Estimated by a model fitted to DFT

surrogate r²SCAN+rVV10 gives C2 Ni5Ge3(100) on Im-3m Nb(110) a work of separation of 4.09 J/m². surrogate r²SCAN+rVV10 gives monoclinic Sr2B2O5 (001) on an orthorhombic PtO2 (100) substrate a work of separation of 1.2 J/m². surrogate r²SCAN+rVV10 predicts that P63/mmc Co(10-11) on P63/mmc Zn(0001) has a work of separation of 3.21 J/m². surrogate r²SCAN+rVV10 predicts that orthorhombic InS (010) on a cubic CdSe (110) substrate has a work of separation of 0.65 J/m².